Crystal & Symmetry & Case & Method & Remark & Result \\
\hline
Br1 I1 Ni1 & P3m1 & - & ML-r2SCAN+rVV10 & - & distance to the next valence band 0.009 eV \\
Cu3Au2(SO3)6 & P21/c & - & ML-r2SCAN shifted to the HSE06 gap & - & refractive index at long wavelengths 1.88 \\
CuIOF4 & Cc & - & ML-r2SCAN+rVV10 & - & volume 14.2 Å³ per atom \\
Cu1 S3 Ta1 & P$\bar{1}$ & - & ML-r2SCAN+rVV10 & - & predicted least direct gap slope with log volume 1.47 eV \\
CaMgGa4Sn2 & R-3m & - & ML-r²SCAN & - & plasmonic quality −ε1/ε2 at 633 nm 0.60 \\
SrNi4As2 & P42/mnm & - & ML-r2SCAN+rVV10 & - & magnetic moment 0.001 μB per atom \\
Ba1 O4 Pt1 Zn1 & Imma & - & ML-r2SCAN and HSE06 & - & total infrared intensity 3643 km/mol \\
CaAs2S4 & P1 & - & ML-r2SCAN+rVV10 and r2SCAN & - & largest longitudinal d 30.2 pC/N \\
Ag2 Cu1 La1 Sn1 & I4mm & - & ML-r²SCAN & - & interband ε2 (3 eV) 8.9 \\
Rh1 Sn3 Ti3 W2 & P$\bar{6}$2m & - & ML-r²SCAN & - & colour CIELAB (L*) 77.9 \\
WMnCo6 & P4/mmm & - & ML-r²SCAN & - & permittivity at 633 nm (ε2) 42.2 \\
Al3 Pt4 Zn1 & R3 & - & ML-r²SCAN & - & interband ε2 (2 eV) 18.8 \\
La3 Ni2 Sn4 & C2/m & - & ML-r²SCAN & - & mean interband ε2 from 800 to 2500 nm 25.6 \\
Ga2 Rh1 Si1 & P4/mmm & - & ML-r²SCAN & - & Debye temperature 288 K \\
Ce3 Ge12 Mn4 Ru3 Zr1 & P2 & - & ML-r²SCAN & - & lowest plasma frequency 0.98 eV \\
Gd1 O2 Tl1 & I4$_1$/amd & T/K = 300 & ML-r²SCAN & - & lattice thermal conductivity 3.44 W/(m K) \\
Ag1 Co1 Ni1 O4 & Pnma & - & ML-r²SCAN & - & lead of parallel spins over the best other order -7 meV per magnetic atom \\
Ta(110) deposited on Pb-ended PbTiO$_3$(100) & - & - & ML-r2SCAN+rVV10 & this method failed a lab check & contact angle 119 degrees \\
Cu3 Mg1 P2 & C2/m & - & ML-r²SCAN & - & resistivity times mean free path 29.7 ×10⁻¹⁶ Ω m² \\
Pd(001) on TaN-ended Ta2N(11−21) (ε-Fe2N structure) & - & - & ML-r2SCAN+rVV10 & this method failed a lab check & work of adhesion (at most twice the metal's surface energy) 4.31 J/m² \\
Ir2 Lu2 S7 & Fd$\bar{3}$m & - & ML-r²SCAN & - & transverse sound speed 2.63 km/s \\
GdScO$_3$(110) (Pnma)/WSe$_2$(0001) (P6$_3$/mmc) interface, lattice match 2 & - & - & ML-r2SCAN+rVV10 & - & interface dipole -0.14 eV \\
B6 Ba7 O18 Zr1 & R$\bar{3}$ & - & ML-r²SCAN & - & vibrational free energy (100 K) 79.4 meV/atom \\
Ca2 Ga1 Hg2 O6 Rh1 & P$\bar{1}$ & - & ML-r²SCAN & - & ionic permittivity 6.6 \\
Li6O(PO4)Br & F-43m & - & ML-r²SCAN & - & gap slope with pressure 99 meV/GPa \\
Ga1 O5 Sr1 Ta1 & C2/c & substitutional N impurity at the O site (NO) & ML-r2SCAN with HSE06 band edges & further charges may be stable & transition level below conduction band (0/-1) 3.23 eV \\
Hf2Fe3S & P63/mmc & - & ML-r²SCAN & - & resistivity times mean free path along best axis 17.9 ×10⁻¹⁶ Ω m² \\
Au5 Ba2 S6 Y1 & P4/nmm & - & ML-r²SCAN & - & predicted gap slope with log volume 2.48 eV \\
As1 P1 Sr3 & P2$_1$/c & - & ML-r2SCAN+rVV10 and r2SCAN & - & strongest infrared line 201 cm-1 \\
Ti2Co2Ge & Immm & - & ML-r²SCAN & - & cohesive energy 4.95 eV/atom \\
Bi1 Mo2 O7 & Cmcm & - & ML-r²SCAN & - & elastic constant (C44) 51.6 GPa \\
Br23 H32 I1 N8 Sb4 & P4mm & - & ML-HSE06+D3 & - & magnetic moment 0.000 μB per atom \\